Calculated results with some random noise added

diamond-cubic germanium (Fd-3m), antimony–tin defect pair (Sb_Ge–Sn_Ge) / approximate HSE06 / Eb for Fermi level at the valence band maximum (energy cost of separating the pair): 0.47 eV